Throughout this document, values are a machine-learned model's estimates of what the named functional would produce, not calculations or measurements. Some random noise has been added.

The ML-r2SCAN number for the work of separation of the interface between In(101) and MoSi-ended Mo3Si(001) containing 9.3 atoms/nm² of B (remark: not checked against measurements) is 1.6 J m⁻².
The ML-r²SCAN+rVV10 work of adhesion (energy per area to part the interface into relaxed surfaces, leaving the impurity where the energy is lower) for the RuAl(110)/YOF(0001) junction incorporating Cr at a coverage of 0.81 ML (remark: this method failed a lab check: a work of adhesion's change between two substrates) is 0.9 J m⁻².
Density functional theory with ML-r²SCAN+rVV10 puts the impurity-modified work of separation for rutile-type TiO2(100) covered first with a sheet density of 1.4e15 Cl atoms per cm² and then with TiN(001) (remark: this method failed a lab check: a work of adhesion's change between two substrates) at 0.44 J m⁻².
The predicted impurity-modified work of separation for Ag(001) in contact with Ta-ended Ta2AlC(0001) across an interface containing an amount of H equivalent to 1/4 ML (remark: not checked against measurements), using ML-r2SCAN, is about 2.42 J m⁻².
For the interfacial work of separation (both surfaces relaxed, impurity retained by the one that binds it more strongly) of the Cu(001)/α-cristobalite-type SiO2(101) stack with Al at 0.31 monolayer coverage between the layers (remark: not checked against measurements), ML-r2SCAN yields 0.0 J m⁻².
Estimated relaxed separation work (lower of the values for leaving the impurity on the film or on the substrate) for the Ag(111)/Ca-ended CaTiO3(010) junction incorporating 7.7 atoms/nm² of S (remark: not checked against measurements) (ML-r2SCAN): 0.61 J m⁻².
The ML-r²SCAN+rVV10 data give the work of adhesion (energy per area to part the interface into relaxed surfaces, leaving the impurity where the energy is lower) for Al(111) deposited over Zr at a dose of 1.6e14 cm^-2 on B-ended VB2(0001) (remark: this method has passed no lab check, and failed one on pairs that react) as 2.7 J m⁻².
